# Neural-network predictions for materials that may not exist (not calculations)

ML-DFT (r2SCAN) run on V₃Sb₂S₆ (space group P6₃/mcm) finished: Debye temperature from the mean phonon frequency = 473 K
ML-r2SCAN + spin-orbit coupling run on C4H6Cl4Ag4N4 (space group P21/c) finished: spin-splitting coefficient α_CB = 0.000 eV Å
ML-DFT (r2SCAN) run on Sr3PN (space group Pm-3m) finished: sub-gap reflectivity R = 0.21
ML-r2SCAN+rVV10 and r2SCAN run on Be2Zn4CdSe7 (space group Pmn21) finished: longitudinal piezoelectric d constant maximised over direction = 1 pC/N
ML-HSE06 + spin-orbit coupling run on In₀.₂₅Al₀.₁₂₅Ga₀.₆₂₅As/AlP₀.₁₈₇₅As₀.₈₁₂₅ interface, (001) orientation, at the in-plane lattice constant of AlAs finished: estimated E_g(In₀.₂₅Al₀.₁₂₅Ga₀.₆₂₅As) = 1.2 eV
ML-r2SCAN + spin-orbit coupling run on K₃B₂YO₆ (space group C2/m) finished: SOC-induced valence-band spin splitting = 0.0 meV
ML-r2SCAN + spin-orbit coupling run on LiRhS₂ (space group P2₁3) finished: electronic band gap at the r2SCAN+SOC level = 1.3 eV
ML-DFT (r2SCAN) run on Y₂GaAg₃IrPt₉ (space group Pmm2) finished: maximum plasma energy ħω_p = 4.2 eV